Properties predicted by machine learning for possibly hypothetical materials (not simulated directly)

rhombohedral ordered CaSe0.5S0.5 (R-3m), v_{S} center, growth conditions giving the lowest defect formation energy | ML-r²SCAN+rVV10 with HSE06 band edges (remark: further charges may be stable) | defect formation energy with E_F halfway between the VBM and CBM: -0.42 eV
GaN (P63mc), Cu on Ga's site | an ML model of the study of a defect (r²SCAN, against HSE06's band edges) (remark: further charges may be stable) | E_form (mid-gap Fermi level, growth conditions favoring the defect): 4.03 eV
cubic ordered GaSb0.25As0.75 (P-43m), H_{i} center, growth conditions giving the lowest defect formation energy | ML-r²SCAN+rVV10 with HSE06 band edges (remark: further charges may be stable) | defect formation energy with E_F halfway between the VBM and CBM: 1.94 eV
orthorhombic BaGaNdO4 (P212121), Mg_{Nd} center, growth conditions giving the lowest defect formation energy | ML-r²SCAN with HSE06 band edges (remark: further charges may be stable) | defect formation energy with E_F halfway between the VBM and CBM: 1.18 eV
monoclinic O7Si2Y2 (C2/m), H_{i} center, growth conditions giving the lowest defect formation energy | ML-r²SCAN with HSE06 band edges (remark: further charges may be stable) | defect formation energy with E_F halfway between the VBM and CBM: 1.21 eV
TaPdBO6 (#84), Pr at the Pd position | an ML model of the study of a defect (r²SCAN, against HSE06's band edges, with one trapped carrier's self-interaction removed) (remark: further charges may be stable) | E_form (mid-gap Fermi level, growth conditions favoring the defect): 3.58 eV
tetragonal ordered Mg0.5Hg0.5SnAs2 (I-4), Sb_{Sn} center, growth conditions giving the lowest defect formation energy | ML-r²SCAN+rVV10 with HSE06 band edges (remark: further charges may be stable) | defect formation energy with E_F halfway between the VBM and CBM: 0.38 eV
Sb3AsSe6 (P21/m), Se vacancy, in the growth that favours it most | ML-r²SCAN+rVV10 with HSE06 band edges (remark: further charges may be stable) | defect formation energy with E_F halfway between the VBM and CBM: 0.68 eV
GeS2 (P42/nmc), Sb on Ge's site, in the growth that favours it most | ML-r²SCAN+rVV10 with HSE06 band edges (remark: further charges may be stable) | defect formation energy with E_F halfway between the VBM and CBM: 1.29 eV
tetragonal FeGa3 (P42/mnm), v_{Ga} center, growth conditions giving the lowest defect formation energy | ML-r²SCAN with HSE06 band edges (remark: further charges may be stable) | defect formation energy with E_F halfway between the VBM and CBM: 1.93 eV
triclinic Al3O6Sc (P-1), Sn_{Sc} center | an ML model of the study of a defect (r²SCAN, against HSE06's band edges, with one trapped carrier's self-interaction removed) (remark: further charges may be stable) | E_form (mid-gap Fermi level, growth conditions favoring the defect): 0.26 eV
Mg5SeS4 (I4/mmm), Ti on Mg's site, in the growth that favours it most | ML-r²SCAN with HSE06 band edges (remark: further charges may be stable) | defect formation energy with E_F halfway between the VBM and CBM: 0.22 eV
hexagonal Al2BaO4 (P63), Cl_{O} center, growth conditions giving the lowest defect formation energy | ML-r²SCAN with HSE06 band edges (remark: further charges may be stable) | defect formation energy with E_F halfway between the VBM and CBM: 1.09 eV
monoclinic CdCuGaS3 (Cm), H_{i} center, growth conditions giving the lowest defect formation energy | ML-r²SCAN with HSE06 band edges (remark: further charges may be stable) | defect formation energy with E_F halfway between the VBM and CBM: 1.52 eV
CSi (F-43m), interstitial Si, in the growth that favours it most | ML-r²SCAN with HSE06 band edges (remark: further charges may be stable) | defect formation energy with E_F halfway between the VBM and CBM: 7.50 eV
In2TeO6 (P321), F on O's site, in the growth that favours it most | ML-r²SCAN with HSE06 band edges (remark: further charges may be stable) | defect formation energy with E_F halfway between the VBM and CBM: -0.68 eV
cubic Ag4O4STe (P213), F_{O} center | an ML model of the study of a defect (r²SCAN, against HSE06's band edges) (remark: further charges may be stable) | E_form (mid-gap Fermi level, growth conditions favoring the defect): 0.70 eV
triclinic ordered In1.5Al0.5O3 (P-1), Al_{In} center, growth conditions giving the lowest defect formation energy | ML-r²SCAN with HSE06 band edges (remark: further charges may be stable) | defect formation energy with E_F halfway between the VBM and CBM: 0.31 eV
Rb2La2Te2Pd3S5 (Fddd), Ba on Rb's site, in the growth that favours it most | ML-r²SCAN+rVV10 with HSE06 band edges (remark: further charges may be stable) | defect formation energy with E_F halfway between the VBM and CBM: 0.50 eV
orthorhombic BaO5Ti2 (Pnma), C_{O} center, growth conditions giving the lowest defect formation energy | ML-r²SCAN with HSE06 band edges (remark: further charges may be stable) | defect formation energy with E_F halfway between the VBM and CBM: 2.78 eV
triclinic BaO13Ti6 (P-1), Mn_{Ti} center | an ML model of the study of a defect (r²SCAN, against HSE06's band edges) (remark: further charges may be stable) | E_form (mid-gap Fermi level, growth conditions favoring the defect): 0.09 eV
Cd4Se3S (Pmn21), Rb on Cd's site | an ML model of the study of a defect (r²SCAN+rVV10, against HSE06's band edges, with one trapped carrier's self-interaction removed) (remark: further charges may be stable) | E_form (mid-gap Fermi level, growth conditions favoring the defect): 1.79 eV
tetragonal PtS (P42/mmc), Br_{S} center, growth conditions giving the lowest defect formation energy | ML-r²SCAN with HSE06 band edges (remark: further charges may be stable) | defect formation energy with E_F halfway between the VBM and CBM: 1.89 eV
orthorhombic BaO6Ti2 (Cmcm), Al_{Ti} center | an ML model of the study of a defect (r²SCAN, against HSE06's band edges, with one trapped carrier's self-interaction removed) (remark: further charges may be stable) | E_form (mid-gap Fermi level, growth conditions favoring the defect): 0.54 eV
WSeS (P-6m2), interstitial H, in the growth that favours it most | ML-r²SCAN+rVV10 with HSE06 band edges (remark: further charges may be stable) | defect formation energy with E_F halfway between the VBM and CBM: 1.40 eV
monoclinic Bi3SbTe6 (P21/m), O_{i} center | an ML model of the study of a defect (r²SCAN+rVV10, against HSE06's band edges) (remark: further charges may be stable) | E_form (mid-gap Fermi level, growth conditions favoring the defect): 0.98 eV
orthorhombic BaS2Zn (Pnma), F_{S} center | an ML model of the study of a defect (r²SCAN, against HSE06's band edges) (remark: further charges may be stable) | E_form (mid-gap Fermi level, growth conditions favoring the defect): 0.65 eV
monoclinic AuGeNbO5 (Cm), v_{Ge} center, growth conditions giving the lowest defect formation energy | ML-r²SCAN+rVV10 with HSE06 band edges (remark: further charges may be stable) | defect formation energy with E_F halfway between the VBM and CBM: 1.65 eV
CaBi2Ta2O9 (Cmc21), Pb on Bi's site, in the growth that favours it most | ML-r²SCAN with HSE06 band edges (remark: further charges may be stable) | defect formation energy with E_F halfway between the VBM and CBM: 0.27 eV
monoclinic CdPSbSn (Cc), In_{Sn} center | an ML model of the study of a defect (r²SCAN+rVV10, against HSE06's band edges) (remark: further charges may be stable) | E_form (mid-gap Fermi level, growth conditions favoring the defect): 0.41 eV
hexagonal GeLa3SbSe7 (P63), v_{Se} center, growth conditions giving the lowest defect formation energy | ML-r²SCAN+rVV10 with HSE06 band edges (remark: further charges may be stable) | defect formation energy with E_F halfway between the VBM and CBM: 1.39 eV
orthorhombic AlLu3O6 (Cmc21), Sn_{Lu} center, growth conditions giving the lowest defect formation energy | ML-r²SCAN with HSE06 band edges (remark: further charges may be stable) | defect formation energy with E_F halfway between the VBM and CBM: 1.02 eV